Estimated by a model fitted to DFT

hexagonal NbN(10-11) on a hexagonal Co(0001) substrate / surrogate r2SCAN+rVV10 / ideal work of separation: 4.1 J/m^2
ScGe(010) on a Ni3B(010) substrate / surrogate r2SCAN+rVV10 / ideal work of separation: 3.5 J/m^2
BaMg2Bi2(10-11) on a PtS(110) substrate / surrogate r2SCAN+rVV10 / ideal work of separation: 1.4 J/m^2
Fm-3m LaMg3(100) on Fd-3m ZrMo2(100) / surrogate r2SCAN+rVV10 / ideal work of separation: 2.9 J/m^2
MgCl2(0001) on a Hf2N2S(01-11) substrate / surrogate r2SCAN+rVV10 / ideal work of separation: 0.2 J/m^2
ScAl3(110) on a BaAgSb(10-10) substrate / surrogate r2SCAN+rVV10 (remark: this method failed a lab check: work of separation) / ideal work of separation: 1.1 J/m^2
Ru(10-10) on a B(11-20) substrate / surrogate r2SCAN+rVV10 (remark: this method failed a lab check: work of separation) / ideal work of separation: 4.5 J/m^2
P63/mmc Re(10-11) on C2/m Ca3V2O8(201) / surrogate r2SCAN+rVV10 (remark: this method failed a lab check: work of separation) / ideal work of separation: 1.9 J/m^2